Estimates, from a fitted model

# ML-estimated bulk modulus [gigapascals]; ML-estimated Young's modulus [GPa]; ML-estimated formation enthalpy [eV/at.]; ML-estimated Debye temperature θ_D [K]; ML-estimated highest phonon frequency [THz]
Cs3InS3 (P2_1/c) | 17.4 21 -1.31 144 9.58
Co0.9Fe0.1Sb2O4F0.49 | 57 59 -1.52 271 22.9
Sb7Ru3 | 113 180 -0.20 337 7.58
DyZr5Ge3 | 111 180 -0.83 348 8.21
Er2Zr4N6C | 210 370 -1.81 570 20.9
SrLi2LuF7 | 69 90 -3.92 369 16.6
Mn(SH)2 | 21.4 32 -0.53 265 78.7
Ti2CSe | 172 260 -1.21 621 17.8